Estimates for ideal, clean interfaces

According to ML-predicted r2SCAN+rVV10, Pnma GeS(001) on Pnma Sr3GeO(100) has a separation work of 1.18 J m⁻².

At the ML-predicted r2SCAN+rVV10 level, Hf₅Si₃ (101̄0) covered by Sn (110) shows a separation work of 2.75 J m⁻².

At the ML-predicted r2SCAN+rVV10 level, Pnma SrNbO3(010) on Cmc21 Cs2S3(010) (remark: this method failed a lab check: work of separation) shows a separation work of 1.26 J m⁻².

At the ML-predicted r2SCAN+rVV10 level, BiO₂ (100) covered by MoN (112̄0) (remark: this method failed a lab check: work of separation) shows a separation work of 3.93 J m⁻².

At the ML-predicted r2SCAN+rVV10 level, hexagonal C (0001) covered by WB (112) shows a separation work of 0.47 J m⁻².

At the ML-predicted r2SCAN+rVV10 level, PbO (100) covered by PtSi (011) (remark: this method failed a lab check: work of separation) shows a separation work of 0.49 J m⁻².

At the ML-predicted r2SCAN+rVV10 level, Ta (100) covered by AuZn (110) shows a separation work of 3.64 J m⁻².

According to ML-predicted r2SCAN+rVV10, Si (110) covered by Pd₄S (100) (remark: this method failed a lab check: work of separation) has a separation work of 3.92 J m⁻².

According to ML-predicted r2SCAN+rVV10, Lu₂Sn₂O₇ (110) covered by MgTe₂O₅ (001) has a separation work of 0.76 J m⁻².

According to ML-predicted r2SCAN+rVV10, CoPt (101) covered by W₂C (010) has a separation work of 4.72 J m⁻².

At the ML-predicted r2SCAN+rVV10 level, Cmcm YGe3(010) on I4/mcm Ta2B(001) shows a separation work of 4.33 J m⁻².

At the ML-predicted r2SCAN+rVV10 level, NbC (100) covered by PdGa (100) shows a separation work of 1.67 J m⁻².

According to ML-predicted r2SCAN+rVV10, TiRe (100) covered by MgB₂ (101̄1) has a separation work of 4.32 J m⁻².

According to ML-predicted r2SCAN+rVV10, ZnGa₂S₄ (100) covered by LuS (100) (remark: this method failed a lab check: work of separation) has a separation work of 1.15 J m⁻².

At the ML-predicted r2SCAN+rVV10 level, Pbam Ca2SnO4(010) on Fm-3m BaO(100) shows a separation work of 1.18 J m⁻².

According to ML-predicted r2SCAN+rVV10, KGa₃ (112) covered by Ti₈C₅ (011̄2) (remark: this method failed a lab check: work of separation) has a separation work of 2.02 J m⁻².

According to ML-predicted r2SCAN+rVV10, AgGaSe₂ (101) covered by Ni₃P (110) (remark: this method failed a lab check: work of separation) has a separation work of 1.11 J m⁻².

At the ML-predicted r2SCAN+rVV10 level, P6/mmm LaCu2(0001) on P4/mmm NbIr(101) shows a separation work of 3.25 J m⁻².

At the ML-predicted r2SCAN+rVV10 level, the Al-terminated Ti₃AlC₂ (0001)/Ti (0001) interface (remark: this method has passed no lab check, and failed one on pairs that react) shows an ideal work of separation (W_sep) of 3.73 J m⁻².

At the ML-predicted r2SCAN+rVV10 level, NdSe (100) covered by NbB (001) shows a separation work of 2.31 J m⁻².

At the ML-predicted r2SCAN+rVV10 level, Ibam V6Si5(010) on P41212 SiO2(001) (remark: this method failed a lab check: work of separation) shows a separation work of 2.31 J m⁻².

At the ML-predicted r2SCAN+rVV10 level, cubic CdSe (110) covered by ScNi₂ (111) (remark: this method failed a lab check: work of separation) shows a separation work of 2.09 J m⁻².

According to ML-predicted r2SCAN+rVV10, Sr₂GeSe₄ (100) covered by Cu₂SiS₃ (010) has a separation work of 0.79 J m⁻².

At the ML-predicted r2SCAN+rVV10 level, Pm-3m Cu3Au(100) on Pnma YF3(010) (remark: this method failed a lab check: work of separation) shows a separation work of 0.44 J m⁻².

At the ML-predicted r2SCAN+rVV10 level, CdP₂ (110) covered by NdB₆ (111) (remark: this method failed a lab check: work of separation) shows a separation work of 0.9 J m⁻².

At the ML-predicted r2SCAN+rVV10 level, P63/mcm Hf5Ge3(0001) on P-3m1 SrMg2Sb2(0001) (remark: this method failed a lab check: work of separation) shows a separation work of 2.26 J m⁻².

According to ML-predicted r2SCAN+rVV10, rhombohedral CuAlO₂ (011̄2) covered by MoB₂ (011̄2) (remark: this method failed a lab check: work of separation) has a separation work of 1.36 J m⁻².

According to ML-predicted r2SCAN+rVV10, LaTaO₄ (100) covered by AlP (110) has a separation work of 1.35 J m⁻².

According to ML-predicted r2SCAN+rVV10, Nb₂C (100) covered by tetragonal YSi₂ (001) has a separation work of 3.38 J m⁻².

At the ML-predicted r2SCAN+rVV10 level, BeTe (100) covered by RbF (100) shows a separation work of 1.04 J m⁻².

According to ML-predicted r2SCAN+rVV10, R-3m KErS2(0001) on P63/mmc ScAl3C3(0001) has a separation work of 0.45 J m⁻².

At the ML-predicted r2SCAN+rVV10 level, BaSrTi₂O₆ (100) [perovskite (110)] covered by TaN (101̄1) [P6̄2m] (remark: this method failed a lab check: work of separation) shows a separation work of 2.09 J m⁻².